| compound | functional | d$_{min}$ (film–substrate) [Å] |
|---|---|---|
| fcc Cu(110)/orthorhombic InS(100) interface | ML-r2SCAN+rVV10 | 2.20 |
| tetragonal InGaP$_{2}$(100) [zincblende (110)]/rock-salt NiO(100) interface | ML-r2SCAN+rVV10 | 2.22 |
| fcc Pt(111)/orthorhombic ZnSiN$_{2}$(120) interface, coincidence cell 3 | ML-r2SCAN+rVV10 | 2.06 |
| P6/mmm NdGa2(10-12) on R-3m GaGeTe(0001) | ML-r2SCAN+rVV10 | 3.05 |
| P-3m1 La2O3(0001) on Fm-3m Pt(111) | ML-r2SCAN+rVV10 | 2.07 |
| P63mc AlN(10-10) on C2/c SrGeO3(100), fit 3 | ML-r2SCAN+rVV10 | 1.80 |
| Fm-3m Pt(100) on C2221 BaNb2O6(001), fit 2 | ML-r2SCAN+rVV10 | 2.03 |
| trigonal Ni$_{2}$In$_{3}$(01$\bar{1}$1)/cubic CdTe(100) interface | ML-r2SCAN+rVV10 | 2.58 |
| cubic BP(110)/β-SiB$_{3}$(010) interface | ML-r2SCAN+rVV10 | 1.85 |
| Im-3m Ta(110) on P63/mmc CrSb(0001) | ML-r2SCAN+rVV10 | 2.69 |
| rhombohedral Bi$_{2}$Se$_{3}$(0001)/rhombohedral Sb$_{2}$Te$_{2}$Se(0001) interface | ML-r2SCAN+rVV10 | 3.71 |
| hexagonal Nb$_{4}$AlC$_{3}$(0001)/cubic GaP(110) interface | ML-r2SCAN+rVV10 | 2.48 |
| orthorhombic Sr$_{2}$Sn(001)/trigonal BaMg$_{2}$Bi$_{2}$(0001) interface | ML-r2SCAN+rVV10 | 2.88 |
| R-3m Ba3Nb2O8(01-12) on Pnma LaAsTe(100) | ML-r2SCAN+rVV10 | 2.42 |
| cubic Sr$_{3}$SnO(110)/rock-salt MgO(100) interface, coincidence cell 2 | ML-r2SCAN+rVV10 | 2.69 |
| orthorhombic TiSi(110)/Fr$_{3}$Sb(10$\bar{1}$1) (P6$_{3}$/mmc) interface | ML-r2SCAN+rVV10 | 2.85 |
| Pnma NdScO3(001) on Fd-3m Si(111), fit 4 | ML-r2SCAN+rVV10 | 1.73 |
| orthorhombic BaB$_{2}$Se$_{6}$(001)/cubic InSb(110) interface | ML-r2SCAN+rVV10 | 3.02 |
| I4/mcm TlInTe2(110) on R-3m LiRhO2(0001) | ML-r2SCAN+rVV10 | 2.54 |
| Fm-3m Pt(111) on Pm-3m TmMg(100), fit 2 | ML-r2SCAN+rVV10 | 2.58 |
| Pnma NiSi(001) on Fd-3m C(110) | ML-r2SCAN+rVV10 | 1.89 |
| hexagonal NbN(10$\bar{1}$0)/olivine-type Ca$_{2}$GeO$_{4}$(010) interface, coincidence cell 2 | ML-r2SCAN+rVV10 | 1.94 |
| trigonal Ta$_{2}$C(01$\bar{1}$1)/orthorhombic SrZrO$_{3}$(010) interface | ML-r2SCAN+rVV10 | 2.07 |
| antifluorite Mg$_{2}$Si(110)/cubic Li$_{3}$Sb(110) interface, coincidence cell 3 | ML-r2SCAN+rVV10 | 2.62 |